Estimated by a model fitted to DFT

1. Fm-3m LuS(100) on P213 RhSi(100): ML-predicted r2SCAN+rVV10 work of separation 2.18 J/m²
2. rhombohedral RbTmO2 (0001)/hexagonal WSe2 (0001) stack: ML-predicted r2SCAN+rVV10 work of separation 0.32 J/m²